Approximate values: calculated results with some random noise added.

Approximate r2SCAN with HSE06 band edges puts the barrier height ΦBp for a film of LaSn₃ on ZnO(0001̄) (remark: this method failed its lab check) at 2.66 eV.
If you need the barrier to migration in the [0 0 1] direction for Wᵢ diffusion in HfSiO₄ (I4₁/amd, zircon-type, charge state +2, unpaired electrons: 2), approximate r2SCAN gives about 0.8 eV.
The approximate HSE06 2D migration barrier in the (0 0 1) plane for Tiᵢ diffusion in SiC (P6₃mc, 4H, charge state +2, unpaired electrons: 2) is 2.84 eV.
If you need the conduction band offset of SiC₂N₄ with respect to InSb for SiC₂N₄(110) deposited on InSb(110), approximate r2SCAN+rVV10 with HSE06 band edges gives 2.7 eV.
Q: What is the approximate r2SCAN partitioning energy (bulk In₀.₅Al₀.₅As minus bulk In₀.₅Ga₀.₅As) for Sc in place of Al, Ga or In at the interface of In0.5Al0.5As on In0.5Ga0.5As(001) (1.44×10¹⁴ per cm²)? A: about 0.0 eV.
Approximate HSE06 (3-/-) CTL above the VBM for substitutional lanthanum on the hafnium site paired with substitutional magnesium on the hafnium site in ordered Hf₀.₅Zr₀.₅O₂ (Pc, an ordered alloy): 1.7 eV.
Approximate r2SCAN | Zn replacing Al, Ga or In at the interface of In₀.₅Al₀.₅As grown on (001) In₀.₅Ga₀.₅As (1.44×10¹⁴ per cm²) | segregation energy from bulk In₀.₅Al₀.₅As | about -0.1 eV
Within approximate HSE06, the (2-/0) CTL above the VBM for substitutional magnesium on the scandium site paired with substitutional silicon on the scandium site in bixbyite Sc₂O₃ comes to about 5.4 eV.
Approximate PBE0 puts the (+/2+) CTL above the VBM for C on O's site next to S on O's site in monoclinic HfO2 (P21/c) (remark: a level of C_O–S_O may be missing) at 3.4 eV.
Evaluating the 2D migration barrier in the (0 0 1) plane for Bᵢ diffusion in GaN (P6₃mc, wurtzite, charge state +3) with approximate r2SCAN gives 1.22 eV.
Turning to P for Si in plane 1 (site 1, with 1 Ti, 2 Ge and 2 Si as neighbours) at a contact of amorphous Ti0.50(Si,Ge)0.50 on Si0.5Ge0.5, sample 9, the approximate r2SCAN (Ansatz, on VASP's structure) energy of segregation from the bulk amounts to about -0.89 eV.
Q: What is the approximate r2SCAN+rVV10 with HSE06 band edges valence band offset of AgInSe₂ with respect to CaSO₄ for AgInSe₂(103) deposited on CaSO₄(001)? A: 2.91 eV.
For Al migration by the vacancy mechanism in Ni (Fm-3m, fcc, on Ni's site, paired with a vacancy of Ni), the max. ETS over solute jumps expected from approximate r2SCAN is about 0.7 eV.
The approximate r2SCAN+rVV10 with HSE06 band edges result for the valence band offset of InN with respect to NbO₂ of InN(101̄0) deposited on NbO₂(100) is about 0.1 eV.
The value we adopt for the approximate r2SCAN unrelaxed Wad of crystalline Ni on an amorphous ZrO₂ substrate, with 7 O/nm² at the interface (remark: a learned potential made the glass) is 1.92 J/m^2.
The approximate HSE06 number for the metastable (2-/-) CTL below the CBM of substitutional zinc on the aluminum site paired with substitutional zirconium on the aluminum site in α-Al₂O₃ (R3̄c) is about 0.07 eV.
The approximate HSE06 value of the energy difference ΔE for As-site substitution in the first In₀.₂₅Ga₀.₇₅As atomic layer, measured from the main interface site for P in place of As at the interface of In0.25Ga0.75As on GaAs(001) (1.56×10¹⁴ per cm²) is 0.0 eV.
